Machine-learning estimates, not calculations

We ran surrogate r2SCAN+rVV10 on NdHg(110) [Pm-3m] on a NaScO2(10-11) [R-3m] substrate (remark: this method failed a lab check: work of separation) and found that its separation work is 1.24 J/m^2. When Mo(100) [Im-3m] on a Hf3Si2(111) [P4/mbm] substrate is calculated with surrogate r2SCAN+rVV10, the separation work is 4.68 J/m^2.